{"compound": "C12H11ClN2O", "space_group": "P21", "method": "ML-r2SCAN + SOC", "conduction-band spin-splitting constant α [eV Å]": 0.0605}
{"compound": "Al4 Ba1 Se7", "space_group": "Pmn21", "method": "ML-r2SCAN + SOC", "conduction-band spin-splitting constant α [eV Å]": 0.0707}
{"compound": "Ca1 O4 Rb1 V1", "space_group": "P21/m", "method": "ML-r2SCAN + SOC", "conduction-band spin-splitting constant α [eV Å]": 0.0000}
{"compound": "Ca3Be4P4F2", "space_group": "I4/mmm", "method": "ML-r2SCAN + SOC", "conduction-band spin-splitting constant α [eV Å]": 0.0000}
{"compound": "C15H16FNO2Se", "space_group": "P-1", "method": "ML-r2SCAN + SOC", "conduction-band spin-splitting constant α [eV Å]": 0.0000}
{"compound": "Cd5(PO4)3Br", "space_group": "P63/m", "method": "ML-r2SCAN + SOC", "conduction-band spin-splitting constant α [eV Å]": 0.0000}
{"compound": "Al4 Ba1 Ge1 Te8", "space_group": "C2", "method": "ML-r2SCAN + SOC", "conduction-band spin-splitting constant α [eV Å]": 0.2669}
{"compound": "Cs3 Li1 Se2", "space_group": "Ibam", "method": "ML-r2SCAN + SOC", "conduction-band spin-splitting constant α [eV Å]": 0.0000}
{"compound": "K3CoP4", "space_group": "Pnma", "method": "ML-r2SCAN + SOC", "conduction-band spin-splitting constant α [eV Å]": 0.0000}
{"compound": "Cu3RbS2", "space_group": "P1", "method": "ML-r2SCAN + SOC", "conduction-band spin-splitting constant α [eV Å]": 0.0828}
{"compound": "Ca4 N1 Sb1 Te1", "space_group": "Cmcm", "method": "ML-r2SCAN + SOC", "conduction-band spin-splitting constant α [eV Å]": 0.0000}
{"compound": "In1 K1 Mo2 O8", "space_group": "P-1", "method": "ML-r2SCAN + SOC", "conduction-band spin-splitting constant α [eV Å]": 0.0000}
{"compound": "Ca1 Se4 Tl2", "space_group": "P-1", "method": "ML-r2SCAN + SOC", "conduction-band spin-splitting constant α [eV Å]": 0.0000}
{"compound": "Bi3H10CdCl3Ru", "space_group": "Pnma", "method": "ML-r2SCAN + SOC", "conduction-band spin-splitting constant α [eV Å]": 0.0000}
{"compound": "C18 F21 N1", "space_group": "Pmmn", "method": "ML-r2SCAN + SOC", "conduction-band spin-splitting constant α [eV Å]": 0.0000}
{"compound": "Cs1 Sc1 Te3 Zn1", "space_group": "Cmcm", "method": "ML-r2SCAN + SOC", "conduction-band spin-splitting constant α [eV Å]": 0.0000}
{"compound": "Ca1 Ga4 Se7", "space_group": "Pmn21", "method": "ML-r2SCAN + SOC", "conduction-band spin-splitting constant α [eV Å]": 0.0881}
{"compound": "Al1 Rb1 S2", "space_group": "C2/c", "method": "ML-r2SCAN + SOC", "conduction-band spin-splitting constant α [eV Å]": 0.0000}
{"compound": "Br6 Ca1 Ce1", "space_group": "C2/c", "method": "ML-r2SCAN + SOC", "conduction-band spin-splitting constant α [eV Å]": 0.0000}
{"compound": "BaSr(CO3)2", "space_group": "C2/c", "method": "ML-r2SCAN + SOC", "conduction-band spin-splitting constant α [eV Å]": 0.0000}
{"compound": "ZnScInO4", "space_group": "Imma", "method": "ML-r2SCAN + SOC", "conduction-band spin-splitting constant α [eV Å]": 0.0000}
{"compound": "As4 Se5", "space_group": "P21/m", "method": "ML-r2SCAN + SOC", "conduction-band spin-splitting constant α [eV Å]": 0.0000}
{"compound": "Br2 Cl2 Cu1 Ni3", "space_group": "P312", "method": "ML-r2SCAN + SOC", "conduction-band spin-splitting constant α [eV Å]": 0.0947}
{"compound": "Al1 Bi3 O12 Te2", "space_group": "C2/c", "method": "ML-r2SCAN + SOC", "conduction-band spin-splitting constant α [eV Å]": 0.0000}